Neural-network predictions for materials that may not exist (not calculations).

We ran ML-r2SCAN with HSE06 band edges on an Au5Sn/F-terminated diamond (111) stack (remark: this method failed a lab check) and found that its electron barrier is 1.06 eV.

We ran ML-HSE06 on In7Co7P2Se14O14 (I4/mmm, tetragonal) and found that its electronic permittivity is 6.05.

When K3Ga(IO3)6 (P-1) is calculated with ML-HSE06, the estimated band gap is 4.61 eV.

We ran ML-r2SCAN on TiCo3 (Pm-3m) and found that its shear modulus is 69 GPa.

We ran ML-r2SCAN+rVV10 on a neutral missing In atom (v(In)) in In3CuS2 (I4132, cubic) (In-rich) and found that its formation energy is 0.42 eV.

We ran ML-r2SCAN on an Ir3Ti electrode on amorphous hafnium oxide (remark: a learned potential made the glass; this method failed a lab check) and found that its effective work function is 4.45 eV.

When the bismuth selenide monolayer/CuZn (110) interface is calculated with ML-r2SCAN+rVV10, the unrelaxed work of separation is 1.03 J/m².

We ran ML-r2SCAN+rVV10 on amorphous Ga45S25Se30 (remark: a learned potential made the glass) and found that its Young's modulus is 46.8 GPa.